{"formula": "Sr5Ni2Ga3", "sg": "Cmcm", "xc": "ML-r²SCAN", "ρ_calc [g/cm³]": 4.38}